A fitted model's guesses for possibly hypothetical materials.

bilayer V$_3$GeTe$_6$ by ML-r2SCAN+rVV10 (remark: this method failed a lab check) → work of separation 0.351 J/m²
bilayer NbOBr$_2$ by ML-r2SCAN+rVV10 (remark: this method failed a lab check) → work of separation 0.226 J/m²
bilayer V$_2$NiTe$_4$ by ML-r2SCAN+rVV10 (remark: this method failed a lab check) → work of separation 0.378 J/m²
bilayer HgCuAsBr by ML-r2SCAN+rVV10 (remark: this method failed a lab check) → work of separation 0.347 J/m²
bilayer NbNiTe$_2$ by ML-r2SCAN+rVV10 (remark: this method failed a lab check) → work of separation 0.374 J/m²
bilayer SrCu$_3$Cl$_2$(OH)$_6$ by ML-r2SCAN+rVV10 (remark: this method failed a lab check) → work of separation 0.732 J/m²
two-layer In$_2$Te$_5$ (bulk space group 15) by ML-r2SCAN+rVV10 (remark: this method failed a lab check) → work of separation 0.283 J/m²
bilayer LuAgP2Se6 by ML-r2SCAN+rVV10 (remark: this method failed a lab check) → work of separation 0.256 J/m²
bilayer Sn2As2Se5 by ML-r2SCAN+rVV10 (remark: this method failed a lab check) → work of separation 0.335 J/m²
bilayer PtTeS by ML-r2SCAN+rVV10 (remark: this method failed a lab check) → work of separation 0.359 J/m²
bilayer Bi$_2$SeS$_2$ by ML-r2SCAN+rVV10 (remark: this method failed a lab check) → work of separation 0.273 J/m²
bilayer SbFeTe3 by ML-r2SCAN+rVV10 (remark: this method failed a lab check) → work of separation 0.339 J/m²
bilayer NbCrSe$_5$ by ML-r2SCAN+rVV10 (remark: this method failed a lab check) → work of separation 0.411 J/m²
bilayer V$_2$NiSe$_4$ by ML-r2SCAN+rVV10 (remark: this method failed a lab check) → work of separation 0.375 J/m²
bilayer Sb$_2$PS$_5$(SH) by ML-r2SCAN+rVV10 (remark: this method failed a lab check) → work of separation 0.275 J/m²
bilayer ScOCl by ML-r2SCAN+rVV10 (remark: this method failed a lab check) → work of separation 0.209 J/m²
bilayer LaHI$_2$ by ML-r2SCAN+rVV10 (remark: this method failed a lab check) → work of separation 0.206 J/m²
bilayer MoCoFeO$_6$ by ML-r2SCAN+rVV10 (remark: this method failed a lab check) → work of separation 0.464 J/m²
bilayer VS$_2$Cl$_2$ by ML-r2SCAN+rVV10 (remark: this method failed a lab check) → work of separation 0.223 J/m²
bilayer CoTe$_2$ by ML-r2SCAN+rVV10 (remark: this method failed a lab check) → work of separation 0.786 J/m²
bilayer ZrTeS by ML-r2SCAN+rVV10 (remark: this method failed a lab check) → work of separation 0.283 J/m²
bilayer MoMnSO$_6$ by ML-r2SCAN+rVV10 (remark: this method failed a lab check) → work of separation 0.409 J/m²
bilayer HfO$_2$ by ML-r2SCAN+rVV10 (remark: this method failed a lab check) → work of separation 0.425 J/m²
bilayer Zr$_2$PTe$_2$ by ML-r2SCAN+rVV10 (remark: this method failed a lab check) → work of separation 0.361 J/m²